Surrogate-model predictions for known or invented materials:

Crystal, Symmetry, Case, Method, Migration barrier [eV]
Ba2YFe2AlO7, #46, "barium diffusion via vacancies, ion charge: 2, path: the easiest", ML-r2SCAN+U on a learned potential's paths, 1.41
TiAl3 (titanium trialuminide), #139, "migration of the aluminum interstitial, path: the easiest", ML-r2SCAN on a learned potential's paths, 0.65
PmYO3, #62, "oxygen diffusion via vacancies, ion charge: -2, path: the easiest", ML-r2SCAN on a learned potential's paths, 0.43
AgHg2GaSe4, I-42m, "Ag migration by the vacancy mechanism, charge: 1, path: the easiest", ML-HSE06 on a learned potential's paths, 0.90
GeTe (germanium telluride), #160, "germanium diffusion via vacancies, ion charge: 2, path: the easiest", ML-r2SCAN+rVV10 on a learned potential's paths, 1.40
CoPtAsO6, P312, "As migration by the interstitial mechanism, charge: 2, path: the easiest", ML-r2SCAN on a learned potential's paths, 1.35
Ba2UN3, #15, "nitrogen diffusion via vacancies, path: the easiest", ML-r2SCAN on a learned potential's paths, 1.39
MgSe (magnesium selenide), #186, "migration of the selenium interstitial, path: the easiest", ML-r2SCAN+rVV10 on a learned potential's paths, 0.43
Ag3AuO2, #166, "gold diffusion via vacancies, ion charge: 2, path: the easiest", ML-r2SCAN+rVV10 on a learned potential's paths, 0.64
SrCa2Sc4Al2Zn3S15, #19, "aluminum diffusion via vacancies, ion charge: 1, path: the easiest", ML-r2SCAN on a learned potential's paths, 1.41
Sr2Hf7O16, #148, "strontium diffusion via vacancies, ion charge: 2, path: the easiest", ML-r2SCAN on a learned potential's paths, 1.42
Ni6PdO8, #225, "migration of the nickel interstitial, ion charge: 2, path: the easiest", ML-r2SCAN on a learned potential's paths, 1.79
CaMnGe, #189, "migration of the manganese interstitial, path: the easiest", ML-r2SCAN on a learned potential's paths, 0.60
Ni(NO3)2 (nickel nitrate), #14, "nickel diffusion via vacancies, ion charge: 2, path: the easiest", ML-r2SCAN+rVV10 on a learned potential's paths, 1.57
MgMn3V2CoO11, #156, "oxygen diffusion via vacancies, ion charge: -2, path: the easiest", ML-HSE06 on a learned potential's paths, 0.66
zinc blende aluminum nitride, -, "aluminum diffusion via vacancies, ion charge: 3, path: the easiest", ML-HSE06 on a learned potential's paths, 2.31
Sc2Te2Se, #194, "tellurium diffusion via vacancies, ion charge: 1, path: the easiest", ML-r2SCAN on a learned potential's paths, 1.51
Mg3CdS4, #31, "magnesium diffusion via vacancies, ion charge: 2, path: the easiest", ML-r2SCAN+rVV10 on a learned potential's paths, 0.84
PbTa2O6, C2/c, "Pb migration by the interstitial mechanism, charge: 2, path: the easiest", ML-HSE06 on a learned potential's paths, 0.86
Ta2O5, C2/c, "O migration by the vacancy mechanism, charge: -2, path: the easiest", ML-r2SCAN on a learned potential's paths, 1.32
Au3AsSe4, Pmn21, "Au migration by the interstitial mechanism, charge: 1, path: the easiest", ML-r2SCAN on a learned potential's paths, 0.31
N (nitrogen), #194, "nitrogen diffusion via vacancies, path: the easiest", ML-r2SCAN+rVV10 on a learned potential's paths, 0.49
Ba2PdPtBi4, #38, "migration of the platinum interstitial, path: the easiest", ML-r2SCAN on a learned potential's paths, 0.65
CdInSbS, #160, "migration of the sulfur interstitial, path: the easiest", ML-r2SCAN+rVV10 on a learned potential's paths, 0.51
Pd4PtAu, #123, "migration of the gold interstitial, path: the easiest", ML-r2SCAN on a learned potential's paths, 0.53
CdMg4S5, #160, "migration of the magnesium interstitial, ion charge: 2, path: the easiest", ML-HSE06 on a learned potential's paths, 0.97
FePtMn6, C2/m, "Mn migration by the vacancy mechanism, path: the easiest", ML-r2SCAN+rVV10 on a learned potential's paths, 0.78
NaTa3O8, #6, "migration of the oxygen interstitial, ion charge: 2, path: the easiest", ML-r2SCAN on a learned potential's paths, 0.99
CrIr3, #139, "migration of the iridium interstitial, path: the easiest", ML-r2SCAN on a learned potential's paths, 0.87
Ge5Te6, #12, "migration of the tellurium interstitial, path: the easiest", ML-r2SCAN on a learned potential's paths, 0.33
Sr4NpN5, I4, "N migration by the interstitial mechanism, charge: 2, path: the easiest", ML-HSE06 on a learned potential's paths, 1.05
Y2Mn4Zn3C3, #15, "manganese diffusion via vacancies, path: the easiest", ML-r2SCAN on a learned potential's paths, 2.35